Output of a DFT surrogate (not calculations).

amorphous Fe55P22Si10W13 alloy / ML-DFT (r2SCAN) (remark: a learned potential made the glass) / mass density (ρ): 8.61 g/cm3
amorphous Ni53Si27Fe9B11 / ML-DFT (r2SCAN) (remark: a learned potential made the glass) / mass density (ρ): 7.06 g/cm3
a-B41Zr59 / ML-DFT (r2SCAN) (remark: a learned potential made the glass) / mass density (ρ): 6.04 g/cm3
a-TiO2-HfO2-Ta2O5 (22.3 mol% HfO2 and 6.4 mol% Ta2O5, balance TiO2) / ML-r²SCAN+rVV10 (remark: a learned potential made the glass) / mass density (ρ): 5.75 g/cm3
a-ZnO-GeO2-WO3-TiO2 (22 mol% GeO2, 17 mol% WO3 and 13 mol% TiO2, balance ZnO) / ML-r²SCAN+rVV10 (remark: a learned potential made the glass) / mass density (ρ): 5.36 g/cm3
a-Sc2O3-ZrO2-HfO2 (37.9 mol% Sc2O3 and 20.7 mol% HfO2, balance ZrO2) / ML-r²SCAN+rVV10 (remark: a learned potential made the glass) / mass density (ρ): 5.36 g/cm3
amorphous Co83Na10Ta7 / ML-DFT (r2SCAN) (remark: a learned potential made the glass) / mass density (ρ): 8.45 g/cm3
a-Bi2O3-Al2O3-TiO2 (29.1 mol% TiO2 and 23.9 mol% Al2O3, balance Bi2O3) / ML-r²SCAN+rVV10 (remark: a learned potential made the glass) / mass density (ρ): 6.82 g/cm3
amorphous Sb90Zr10 oxide / ML-r²SCAN+rVV10 (remark: a learned potential made the glass) / mass density (ρ): 5.62 g/cm3
amorphous B10Co56Fe5P29 alloy / ML-DFT (r2SCAN) (remark: a learned potential made the glass) / mass density (ρ): 7.19 g/cm3
amorphous Zr77Sc14Ta9 oxide / ML-r²SCAN+rVV10 (remark: a learned potential made the glass) / mass density (ρ): 5.63 g/cm3
a-As16Se67Te17 / ML-r²SCAN+rVV10 (remark: a learned potential made the glass) / mass density (ρ): 4.62 g/cm3